Estimates, from a fitted model

For each compound: ML-estimated elastic constant C12 [GPa]; ML-estimated modulus of compression [GPa]; ML-estimated Debye characteristic temperature [kelvin]; ML-estimated volume per atom V₀ [Å³]
intermetallic Ag0.91Au0.09: 91 110 221 17.01
K2PdBr0.96Cl3.04: 5.4 14.3 178 30.0
Rb2Te0.92O0.08: 9.1 13.7 121 46.9
intermetallic LuV10Mo6: 151 204 370 15.19
AgCl0.4Br0.6: 36.4 41.0 148 23.0
CeFeO3 (space group R-3c): 132 161 438 11.95
iridium molybdenum oxide (Ir0.3Mo0.7O2): 187 235 475 11.20
neodymium iron silver fluoride (Nd3Fe2Ag3F18): 56 70 290 13.72
SiBBr7: 5.6 7.8 113 33.1
Ba5Ti2Br6O24: 28.7 42.7 268 16.44
Y4Mg3Sn3S15: 44.9 63 304 22.6
germanium carbide: 114 198 741 11.92
CoAlCu2: 122 154 449 12.03
K2ZnGeCl8: 10.7 14.8 184 27.6
Cd2Ge: 38.1 59 231 22.7
Ga2Si3Ni3O12: 129 189 678 9.60
Cu3Tc2Ti2: 151 178 386 13.70
SiPd8 (space group I4/mmm, No. 139): 132 187 273 14.51
Al0.97Pb0.03: 55 76 405 17.20
HoNi2B2N: 154 205 434 10.60
intermetallic Nb3.35Pt0.65: 145 218 321 17.43